Properties predicted by machine learning for known or invented materials (not calculations).

Crystal & Space group & Case & Theory & Result \\
\hline
Ta$_2$Zn$_7$Ge$_8$Pd & I4/mmm & - & ML-r²SCAN & Im ε$_{inter}$ at ħω = 1.25 eV 44.2 \\
Ba$_2$YHfGa$_{38}$As$_{37}$ & P2/m & - & ML-r2SCAN+rVV10 & hyperbolic bandwidth 0.175 eV \\
Y$_2$OS$_2$ & P2$_1$/c & at 300 K & ML-r²SCAN & four-phonon scattering as a percentage of all scattering of heat-carrying phonons 4.09 \\
PtCs$_2$Cl$_2$F$_4$ & No. 69 & - & ML-r2SCAN+rVV10 & E$_{coh}$ (SOC) 3.56 eV/atom \\
potassium tricyanomethanide & P$\bar{1}$ & - & ML-r2SCAN shifted to the HSE06 gap & Abbe's number 29.4 \\
YGdO4 & C2/c & - & ML-r²SCAN & hole-polaron binding energy E$_b$ 258 meV \\
Ti2CoPt6 & Cmmm & - & ML-r²SCAN & volume 14.8 Å3/atom \\
Mg3Pd4Cu & Pmmm & - & ML-r²SCAN & maximum plasma energy ħω_p 6.11 eV \\
RhVGaTi intermetallic & F$\bar{4}$3m & - & ML-r²SCAN & cohesive energy E$_c$ 5.08 eV/atom \\
Co2RhGa3 & P4/mmm & - & ML-r²SCAN & Im ε$_{inter}$ at ħω = 1.25 eV 21.6 \\
Mg$_2$Zn$_6$Sn intermetallic & P$\bar{1}$ & - & ML-r²SCAN & Pugh ratio (K/G) 3.37 \\
In0.5625Al0.4375As/AlSb on InP(001) & - & - & ML-HSE06 + SOC & estimated band gap E$_g$ of AlSb 1.06 eV \\
Ga$_8$Pd$_3$Ce & No. 166 & - & ML-r²SCAN & second-order elastic constant C$_{44}$ 46.2 GPa \\
Nb$_8$AlGa$_3$ intermetallic & P$\bar{3}$ & - & ML-r²SCAN & second-order elastic constant C$_{12}$ 127 GPa \\
CaLa$_4$Al$_8$V$_4$Zn$_6$ & Cmmm & - & ML-r²SCAN & bulk modulus B 73 GPa \\
Sr3MgTa2O9 & P-3m1 & - & ML-r²SCAN & estimated minimum direct band gap 4.05 eV \\